Q: What does ML-r2SCAN give for non-crystalline Si-Ta-O-N (cation ratio Si:Ta = 64:36, N/(N+O) = 0.24) (remark: a learned potential made the glass)?
A: The estimated bandgap with tail states is 2.57 eV.